amorphous SiO2/HfO2 with an oxide layer of 75% Ca and 25% Yb was studied in ML-r²SCAN (remark: a learned potential made the glass; this method failed a lab check; the HfO2 is largely crystalline), where its change in threshold voltage equals -0.74 V.
the amorphous SiO2/HfO2 interface modified by an oxide layer of 75 at.% Sc and 25 at.% Yb on a cation basis was studied in ML-r²SCAN (remark: a learned potential made the glass; this method failed a lab check; the HfO2 is largely crystalline), where its change in threshold voltage equals -0.14 V.